Approximate values: calculated results with some random noise added.

Note on a sulfur–germanium defect pair (S_C–Ge_Si) in 4H-SiC: binding energy (positive if they attract) (Ge_Si(0) + S_C(+1) → Ge_Si–S_C(+1)) with approximate DFT-HSE06 is 0.4 eV.
In approximate DFT-HSE06, the binding energy (positive if they attract) (Y_Al(0) + v_Al(-2) → Y_Al–v_Al(-2)) associated with a vacancy–yttrium defect pair (V_Al–Y_Al) in wurtzite AlN (P63mc) (remark: Y_Al–v_Al can rearrange into a lower defect; v_Al can rearrange into a lower defect) is 0.59 eV.
Density functional theory with approximate DFT-HSE06 puts the binding energy (positive if they attract) (Fermi level at the valence band's top) for an oxygen–hafnium defect pair (O_i–Hf_Si) in alpha-quartz SiO2 (P3221) at about 1.3 eV.
When a hydrogen–beryllium defect pair (H_i–Be_Ga) in monoclinic Ga2O3 is treated with approximate DFT-r2SCAN, the binding energy (positive if they attract) (Be_Ga(-1) + H_i(+1) → Be_Ga–H_i(0)) is 0.89 eV.
For the binding energy (positive if they attract) (B_Si(+1) + C_Si(0) → B_Si–C_Si(+1)) for a carbon–boron defect pair (C_Si–B_Si) in 3C-SiC, the approximate DFT-HSE06 value is about 0.9 eV.
For a vacancy–nitrogen defect pair (V_O–N_O) in cubic Sc2O3 (Ia-3), approximate PBE0 gives the binding energy (positive if they attract) (N_O(+2) + v_O(+2) → N_O–v_O(+4)) as -0.7 eV.
As for an iron–beryllium defect pair (Fe_Ga–Be_Ga) in wurtzite GaN (P63mc), the binding energy (positive if they attract) (Be_Ga(0) + Fe_Ga(0) → Be_Ga–Fe_Ga(0)) with approximate DFT-r2SCAN comes out at about 0.59 eV.
The value we adopt for the approximate DFT-HSE06 binding energy (positive if they attract) (Fermi level at the conduction band's bottom) of Si on La's site next to Si on La's site in hexagonal La2O3 (P-3m1) (remark: the host may rearrange around Si_La–Si_La(-2)) is about 1.0 eV.
Estimated binding energy (positive if they attract) (Fermi level at the valence band's top) for a lithium–carbon defect pair (Li_i–C_Si) in Si-I (approximate DFT-HSE06): -0.27 eV.
Applied to a vacancy–carbon defect pair (V_W–C_S) in 2H-WS2 (P63/mmc), approximate DFT-r2SCAN gives the binding energy (positive if they attract) (C_S(-1) + v_W(-1) → C_S–v_W(-2)) as about 0.31 eV.
Using approximate DFT-HSE06, we find that the binding energy (positive if they attract) (Hf_Si(0) + Si_N(0) → Hf_Si–Si_N(0)) for a silicon–hafnium defect pair (Si_N–Hf_Si) in beta-Si3N4 (P63/m) is 0.7 eV.
